ML estimates for known or invented materials (not first-principles results)

ML-DFT (r2SCAN) predicts that a (111) slab of Fr<sub>2</sub>Ti<sub>2</sub>O<sub>5</sub> (space group C2/m) has a surface energy of 0.42 J/m².
ML-DFT (r2SCAN) predicts that scandium oxyorthosilicate (Sc<sub>2</sub>SiO<sub>5</sub>) (space group C2/c) has a hole mass of 4.4 m_e.
ML-DFT (r2SCAN) predicts that the Ag–Al antisite pair in AgAl<sub>3</sub>As<sub>2</sub>Se<sub>2</sub> (space group P-4m2) (charge: 0) has an energy to exchange two nearby atoms of 1.35 eV.
ML-r2SCAN+rVV10 gives bilayer LiTi2O4(OH) (remark: this method failed a lab check) a work of separation of 0.483 J/m².